Estimates for ideal, clean interfaces

HoMg(110)/Ta2AlC(0001)
functional: ML-predicted r2SCAN+rVV10
work of separation (WoS): 3.33 J/m²

BaPd(010)/Sb2Te3(0001)
functional: ML-predicted r2SCAN+rVV10
remark: this method failed a lab check: work of separation
work of separation (WoS): 1.1 J/m²

GaPO4(0001)/Ca3VN3(010)
functional: ML-predicted r2SCAN+rVV10
work of separation (WoS): 2.63 J/m²

MoC(10-10)/Ti5Si4(100)
functional: ML-predicted r2SCAN+rVV10
work of separation (WoS): 4.54 J/m²

Ti4O5(100)/α-W(100)
functional: ML-predicted r2SCAN+rVV10
work of separation (WoS): 3.9 J/m²

Ti2GaC(0001)/WSi2(001)
functional: ML-predicted r2SCAN+rVV10
work of separation (WoS): 4.68 J/m²

Tl(10-10)/WO3(001)
functional: ML-predicted r2SCAN+rVV10
remark: this method failed a lab check: work of separation
work of separation (WoS): 0.73 J/m²

Li(100)/In2Ge2O7(111)
functional: ML-predicted r2SCAN+rVV10
remark: this method failed a lab check: work of separation
work of separation (WoS): 2.82 J/m²

ScGe(001)/LaZn(110)
functional: ML-predicted r2SCAN+rVV10
work of separation (WoS): 1.9 J/m²

Nb3Sn(110)/LaPd3(110)
functional: ML-predicted r2SCAN+rVV10
work of separation (WoS): 4.07 J/m²

Fd-3m PrPt2(100) on I4/m Hf5Te4(100)
functional: ML-predicted r2SCAN+rVV10
work of separation (WoS): 1.58 J/m²

Ba(110) on YAlO3(001) (orthorhombic perovskite structure)
functional: ML-predicted r2SCAN+rVV10
remark: this method failed a lab check: a work of adhesion's change between two substrates
interfacial cleavage energy: 0.9 J/m²